Estimates, from a fitted model

Columns: ML-estimated band gap energy [eV]; ML-estimated characteristic Debye temperature [K]
KInTe1.4Si0.6O6 4.1, 310
Cs2DyCu3Se4 1.8, 200
KZn2B0.4Bi0.6Br2O3 4.2, 190
CsAlSn2S6 2.8, 210
CsBr0.04I0.96 6.0, 120
Al0.8Ga0.2As0.559Sb0.441 1.5, 330
Fe0.81Ga1.19O3 2.4, 580
RbIn(SnSe3)2 1.8, 160